Values estimated by a neural network for possibly hypothetical materials.

When a Nb$_2$O$_5$(001) [C2/c]/SbI$_3$(01$\bar{1}$2) [R$\bar{3}$] stack is calculated with ML-r2SCAN+rVV10 with HSE06 band edges, the ΔE$_v$ (Nb$_2$O$_5$ relative to SbI$_3$) is -2.66 eV.
We ran ML-DFT-r2SCAN on Rb$_2$CdMgF$_6$ (#127) and found that its clamped-ion permittivity ε$_∞$ computed with the r2SCAN functional is 2.23.
We ran ML-r2SCAN+rVV10 with HSE06 band edges on monolayer BiOCl on PdTe2 (remark: this method failed a lab check) and found that its n-type Schottky barrier height is 0.11 eV.
When In4SnSe3 (I4/mmm) is calculated with ML-r2SCAN+rVV10, the modulus of rigidity is 24.2 GPa.
We ran ML-DFT-r2SCAN on wittichenite BiCu$_3$S$_3$ and found that its K$_0$ is 40.1 GPa.
When YCu$_4$Zn$_8$ (#139) is calculated with ML-r2SCAN, quasi-harmonic to first order, the r²SCAN orientation-averaged coefficient of linear thermal expansion at 300 K is 17.8 ppm/K.
When the Cu–Pd antisite pair in Pd$_4$Cu$_4$Au$_3$ (#71) (charge: 0) is calculated with ML-DFT-r2SCAN, the energy required to interchange two atoms on nearby lattice sites is 0.04 eV.
When Sb3Se3Ga8 (R-3m) is calculated with ML-DFT-HSE06, the predicted E$_{gap}$ is 0.00 eV.
We ran ML-DFT-r2SCAN on Ni3S2 (Cmcm) (remark: without LO-TO splitting) and found that its maximum zone-center phonon frequency (no LO-TO splitting) is 382 cm⁻¹.
We ran ML-r2SCAN+rVV10 with HSE06 band edges on ML GeSe contacted by Td-MoTe$_2$ (remark: this method failed a lab check) and found that its n-type Schottky barrier height is 1.50 eV.
When the (11$\bar{2}$0) ZrZnB surface (#187) is calculated with ML-BEEF-vdW, on RPBE's structures, the adsorption energy ΔE$_{ads}$ of OH calculated with the BEEF-vdW functional is -1.81 eV.
When MgS0.75Se0.125Te0.125/GaAs0.3125Sb0.6875 on InP(001) is calculated with ML-HSE06+SOC (remark: this method failed a lab check), the ΔE$_v$ (MgS$_{0.75}$Se$_{0.125}$Te$_{0.125}$ relative to GaAs$_{0.3125}$Sb$_{0.6875}$) is -2.09 eV.
We ran ML-DD-RSH-CAM on lithium on the cadmium site ($\mathrm{Li_{Cd}}$) in cadmium arsenate (#14) (remark: further charges may be stable) and found that its (0/+1) level relative to the valence band maximum is 1.34 eV.
We ran ML-r2SCAN with HSE06 band edges on a HfNi$_2$Ga contact on Si(110) (remark: this method failed a lab check) and found that its n-type Schottky barrier height is 0.43 eV.
We ran ML-DFT-r2SCAN on amorphous Ni73Cu17Si10 (remark: a learned potential made the glass; the modulus is about 15% above a fully relaxed glass's) and found that its elastic modulus (E) is 118 GPa.
When the (100) Ca$_2$In$_2$O$_5$ surface (#46) is calculated with ML-RPBE, the RPBE adsorption energy of OH is 0.15 eV.
We ran an ML model of the study of a defect (r2SCAN, against HSE06's band edges) on interstitial H in NbON (P21/c) (remark: further charges may be stable) and found that its defect formation energy (DFE) with E$_F$ at the center of the band gap, under defect-favoring growth conditions is 0.54 eV.
We ran ML-r2SCAN+rVV10 on B-terminated W$_2$B(001) with a Pt(001) overlayer (remark: this method failed a lab check) and found that its interface separation energy is 4.84 J m-2.
We ran ML-r2SCAN+U on the (011) Mn$_2$TcO$_4$ surface (#74) (from the bulk band edges) and found that its ionization potential (IP) is 3.80 eV.
When K$_2$ZrBi$_2$ (#72) (temperature: 300) is calculated with ML-DFT-r2SCAN, the direction-averaged phonon thermal conductivity of the isotopically pure crystal at 300 K from the Boltzmann transport equation with r2SCAN is 0.79 W/mK.
We ran ML-DFT-r2SCAN on the Ir–Si antisite pair in YbIrSi$_2$ (#63) (charge: 0) and found that its energy required to interchange two atoms on nearby lattice sites is 0.99 eV.
When CsRbAlTcH$_{12}$ (#62) is calculated with ML-DFT-r2SCAN, the effective mass (holes) is 7.9 m₀.
When the (0001) surface of IrTm3 (P-6m2) is calculated with ML-DFT-r2SCAN, the surface energy σ is 1.01 J m-2.
We ran ML-r2SCAN+rVV10 with HSE06 band edges on NaF(110) with an Ir(001) overlayer and found that its n-type Schottky barrier height is 3.98 eV.